Estimates, from a fitted model

Columns: ML-estimated fundamental gap [electron volts]; ML-estimated Debye temperature Θ_D [K]; ML-estimated thermal conductivity [W m⁻¹ K⁻¹]; ML-estimated static dielectric constant
Rb₃Ag₉As₄O₁₆ 2.27 200 0.88 9.2
Lu₂S₀.₀₉Te₂.₉₁ 1.08 180 1.23 17.9
Al₀.₂₅Y₀.₇₅H₃ 3.22 550 3.75 14.8
AlSiAgTe4 (P21/c) 1.69 190 1.06 10.7
Ba₂Pd(MoO₄)₂ 1.55 280 2.14 11.2
Li₁₃Ta₄N₁₀Cl₃ 3.07 400 2.64 12.0
Sb13S17Br3 1.67 200 0.94 74
KHf₁.₇₇W₀.₂₃O₆ 4.06 390 2.63 15.9
BaZnS2 3.40 280 1.41 12.5
Mg₂TaN₃ 2.44 540 5.4 49.3
TaN₀.₉₄Cl₀.₀₆O 2.42 440 6.0 33.0
Nb2PdS6 (C2/m) 0.81 270 12.6 18.5
V₂NiS₅ 0.11 350 2.78 19.2
Bi₁.₂Sb₀.₈Te₃ 0.15 160 1.24 160
CuTe₅Al₃ 2.09 220 3.70 9.4
K2Sn2ICl5 2.99 160 0.472 13.6